Pa₂Sn₄O₉ [#12] was studied in ML-r2SCAN, where its conduction-band effective mass equals 8 m_0.

Within ML-r2SCAN, Li₂Ta₂TeO₉ [#161] is found to have a conduction-band effective mass of 0.9 m_0.

Within ML-r2SCAN+rVV10, KRbPb₂I₂Br₄ [#113] is found to have a conduction-band effective mass of 0.4 m_0.

Sn₅Te₄S₆O₄₀ [#12] was studied in ML-r2SCAN+rVV10, where its conduction-band effective mass equals 1.0 m_0.

Within ML-r2SCAN+rVV10, K₂SnCl₄H₂ [#12] is found to have a conduction-band effective mass of 0.7 m_0.

CsNaBa₄Ta₆O₂₀ [#99] was studied in ML-r2SCAN+rVV10, where its conduction-band effective mass equals 0.5 m_0.

Within ML-r2SCAN+U, Ti₄Zn₄Se₉S₃O₄₈ [#9] is found to have a conduction-band effective mass of 16 m_0.

Within ML-r2SCAN+rVV10, Cs₂NaYI₆ [#2] is found to have a conduction-band effective mass of 1.5 m_0.

Within ML-r2SCAN+rVV10, Cs₉Sr₉Ga₃BP₁₃ [#115] is found to have a conduction-band effective mass of 0.6 m_0.

Pb₃MgS₄ [#123] was studied in ML-r2SCAN, where its conduction-band effective mass equals 0.21 m_0.

Sr₂YSbO₆ [#174] was studied in ML-r2SCAN, where its conduction-band effective mass equals 0.5 m_0.

Ca₃MnTe₄ [#115] was studied in ML-r2SCAN+rVV10, where its conduction-band effective mass equals 1.0 m_0.

Within ML-r2SCAN+rVV10, Ag₂HgGeSeS₃ [#146] is found to have a conduction-band effective mass of 0.13 m_0.

Within ML-r2SCAN, Ba₂CaHf₆O₆N₆ [#148] is found to have a conduction-band effective mass of 1.0 m_0.

SrScF₅ [#15] was studied in ML-r2SCAN, where its conduction-band effective mass equals 14 m_0.

Cs₂Sr₂YScCl₁₂ [#163] was studied in ML-r2SCAN+rVV10, where its conduction-band effective mass equals 30 m_0.